Values estimated by a neural network for real and hypothetical materials (not calculations).

| crystal | symmetry | case | theory | remark | (-1/0) thermodynamic transition level below the conduction band edge [eV] |
|---|---|---|---|---|---|
| YNbO4 | C2/c | Fe on Nb's site | ML-r2SCAN with HSE06 band edges | further charges may be stable | 3.54 |
| O2Si | Pca21 | Al substituting for Si | ML-r2SCAN with HSE06 band edges | further charges may be stable | 5.74 |
| InAl4Sb5 (indium aluminum antimonide) | Imm2 | Mg substituting for In | ML-DFT-HSE06 | further charges may be stable | 1.59 |
| Ag2HgSe2SiTe2 | C2 | As substituting for Te | ML-r2SCAN+rVV10 with HSE06 band edges | further charges may be stable | 0.71 |
| Ge(SeO3)2 | Pa-3 | Fe on Ge's site | ML-r2SCAN with HSE06 band edges | further charges may be stable | 3.36 |
| PrTbO3 (praseodymium terbium oxide) | R-3c | vacant Pr site | ML-DFT-HSE06 | further charges may be stable; 4f levels left out | 4.76 |
| InAlN2 | Pn-3m | interstitial N | ML-DFT-HSE06 | further charges may be stable | 0.22 |
| HfS2 (hafnium sulfide) | P63/mmc | Fe substituting for Hf | ML-r2SCAN+rVV10 with HSE06 band edges | further charges may be stable | 1.25 |
| GeSiO4 | P3121 | N on O's site | ML-DFT-HSE06 | further charges may be stable | 3.01 |
| BeCu2S4Si | I-42m | Cl substituting for S | ML-r2SCAN with HSE06 band edges | further charges may be stable | 1.04 |
| RbBSe3 | P21/c | N on Se's site | ML-DFT-HSE06 | further charges may be stable | 1.66 |
| TlNa4YO5 | P-1 | O vacancy | ML-DD-RSH-CAM | further charges may be stable | 0.49 |
| SrSc2O4 | Pnma | Li on Sr's site | ML-r2SCAN with HSE06 band edges | further charges may be stable | 4.43 |
| RaSnO3 (radium tin oxide) | I4/mcm | N substituting for O | ML-r2SCAN with HSE06 band edges | further charges may be stable | 0.32 |
| InAlSb2 (indium aluminum antimonide) | R3m | vacant Sb site | ML-r2SCAN+rVV10 with HSE06 band edges | further charges may be stable | 0.79 |
| MgTiO3 (magnesium titanium oxide) | R-3 | interstitial H atom | ML-DFT-HSE06 | further charges may be stable | 0.62 |
| Ba2GeO4 | P21/c | Bi on Ge's site | ML-DFT-HSE06 | further charges may be stable | 2.62 |
| MnP4 (manganese phosphide) | P-1 | C substituting for P | ML-r2SCAN with HSE06 band edges | further charges may be stable | 1.03 |
| ZnSb2 (zinc antimonide) | P43212 | vacant Sb site | ML-DFT-HSE06 | further charges may be stable | 0.68 |
| Zn4As6N12S | I-43m | N on S's site | ML-DD-RSH-CAM | further charges may be stable | 3.21 |
| SnSe | Pnma | In on Sn's site | ML-r2SCAN+rVV10 with HSE06 band edges | further charges may be stable | 0.72 |
| CdCl2·H2O | C2/m | C substituting for O | ML-r2SCAN with HSE06 band edges | further charges may be stable | 1.47 |
| Ag5ReO6 | C2/m | Ag vacancy | ML-r2SCAN with HSE06 band edges | further charges may be stable | 1.22 |
| Hf2TiS6 | C2/m | N on S's site | ML-r2SCAN+rVV10 with HSE06 band edges | further charges may be stable | 1.27 |